Estimates, from a fitted model

For each compound: ML-estimated Debye temperature θ_D [kelvins]; ML-estimated Young modulus [gigapascals]
Sr0.75Ca0.25FeO2 (P4/mmm, no. 123): 407 143
In0.75Al0.25As: 267 78
MnIr6Al5: 370 305
Al8Cr17Co17Cu8Ag17Pt33: 283 187
HoV2: 202 62
Ba2Co3Ga9: 286 104
BaNaCl3: 228 32.5
LaAlRh (Pnma, no. 62): 235 81
LaBiAsO: 209 72
Zr15RbCu3Bi10: 252 130
Nd3OSb5: 213 74
SmIr4S12: 340 159
LuOs3B0.6Si1.4: 318 275
Mg3Co2: 376 87
LaLu2B2Pd6Ru2: 256 152
Er3Al4Pt3: 263 132
LaIr0.97Ga0.03Ge3: 294 131
ErMnSn5: 228 91
Sc3NbO: 379 140
Ca0.44Ni13.56P7: 406 171
K0.88Nb3O0.51N3.49 (P63/mcm, no. 193): 460 274
SnCo3O: 294 163
Ti20.4Ru5.7Ge3.666Si0.234: 424 208
TaCu2: 333 213